Surrogate-model predictions

Compound & Theory & Remark & Work of separation [J/m²] \\
\hline
Fd-3m Ti2C(100) on P-3m1 Zr5Te6(10-11) & ML-predicted r2SCAN+rVV10 & - & 1.67 \\
monoclinic MoO$_{2}$(010) on an orthorhombic InSbS$_{3}$(001) substrate & ML-predicted r2SCAN+rVV10 & this method failed a lab check: work of separation & 0.25 \\
Ca(001)/ZrO$_{2}$(111) (baddeleyite type) interface & ML-predicted r2SCAN+rVV10 & this method failed a lab check: a work of adhesion's change between two substrates & 1.13 \\
Pm-3m Pd3Sn(100) on I-42d CuInSe2(110) & ML-predicted r2SCAN+rVV10 & this method failed a lab check: work of separation & 1.81 \\
tetragonal TiAl$_{3}$(112) on a rock-salt KF(100) substrate & ML-predicted r2SCAN+rVV10 & this method failed a lab check: work of separation & 0.53 \\
Fd-3m LuRh2(100) on F-43m CdSe(100) & ML-predicted r2SCAN+rVV10 & this method failed a lab check: work of separation & 1.89 \\
tetragonal TiAlN$_{2}$(001) [rock salt (100)] on a rhombohedral Bi$_{2}$Se$_{3}$(0001) substrate & ML-predicted r2SCAN+rVV10 & this method failed a lab check: work of separation & 0.96 \\
P-3m1 PdTe2(0001) on P63/mmc Ta2GaC(0001) & ML-predicted r2SCAN+rVV10 & - & 2.74 \\
α-W(110) on a bcc Cr(110) substrate & ML-predicted r2SCAN+rVV10 & - & 4.6 \\
tetragonal MnIr(110) on a C49 ZrSi$_{2}$(001) substrate & ML-predicted r2SCAN+rVV10 & - & 3.94 \\
hexagonal ScB$_{2}$(10$\bar{1}$1) on a CrB-type TaB(001) substrate & ML-predicted r2SCAN+rVV10 & - & 6.57 \\
Ir(001)/FeSi-structured RhSi(001) interface & ML-predicted r2SCAN+rVV10 & this method has passed no lab check, and failed one on pairs that react & 4.16 \\